- a-Al0.72Mg0.23B0.05O1.385: ML-r²SCAN+rVV10 (remark: a learned potential made the glass) modulus of elasticity in tension 140 GPa
- amorphous Zr46Ti37S17: ML-r²SCAN+rVV10 (remark: a learned potential made the glass) modulus of elasticity in tension 98 GPa
- a-SiBOxNy (Si:B = 60:40, O:N = 60:40): ML-r²SCAN+rVV10 (remark: a learned potential made the glass) modulus of elasticity in tension 100 GPa
- a-SiAlOxNy (Si:Al = 91:9, O:N = 61:39): ML-r²SCAN+rVV10 (remark: a learned potential made the glass) modulus of elasticity in tension 142 GPa
- amorphous Hf65W21Al14 oxide: ML-r²SCAN+rVV10 (remark: a learned potential made the glass) modulus of elasticity in tension 108 GPa
- a-Ta0.63Ge0.28Hf0.09O2.315: ML-r²SCAN+rVV10 (remark: a learned potential made the glass) modulus of elasticity in tension 85 GPa
- a-YAlZrSrOxNy (Y:Al:Zr:Sr = 37:28:25:10, O:N = 80:20): ML-r²SCAN+rVV10 (remark: a learned potential made the glass) modulus of elasticity in tension 114 GPa
- amorphous O37H47B16 at 2.213 g/cm³: ML-r²SCAN+rVV10 (remark: a learned potential made the glass) modulus of elasticity in tension 105 GPa
- amorphous Lu26C37Na32O5 at 2.064 g/cm³: ML-r²SCAN+rVV10 (remark: a learned potential made the glass) modulus of elasticity in tension 47 GPa
- a-Zn0.44W0.23Ge0.19In0.14O1.72: ML-r²SCAN+rVV10 (remark: a learned potential made the glass) modulus of elasticity in tension 68 GPa
- a-Hf0.33Ta0.31Zr0.22Si0.14O2.155: ML-r²SCAN+rVV10 (remark: a learned potential made the glass) modulus of elasticity in tension 111 GPa
- Zr0.75Si0.15P0.1 metallic glass: ML-r²SCAN (remark: a learned potential made the glass; the modulus is about 15% above a fully relaxed glass's) modulus of elasticity in tension 111 GPa
- a-Hf0.48Si0.38In0.14O1.93: ML-r²SCAN+rVV10 (remark: a learned potential made the glass) modulus of elasticity in tension 103 GPa
- amorphous As44Mg25Ga25Zn6 oxide: ML-r²SCAN+rVV10 (remark: a learned potential made the glass) modulus of elasticity in tension 81 GPa
- amorphous La81Si9Al10 oxide: ML-r²SCAN+rVV10 (remark: a learned potential made the glass) modulus of elasticity in tension 81 GPa
- a-Zn0.68Ge0.18Ga0.08Zr0.06O1.28: ML-r²SCAN+rVV10 (remark: a learned potential made the glass) modulus of elasticity in tension 91 GPa